Estimates for ideal, clean interfaces

1. I-42d CuGaS2(101) on F-43m AlAs(110): ML-estimated r²SCAN+rVV10 work of separation W_sep 1 J/m^2
2. Cmcm Nb2B3(010) on Pnma SnS(100): ML-estimated r²SCAN+rVV10 (remark: this method failed a lab check: work of separation) work of separation W_sep 2.33 J/m^2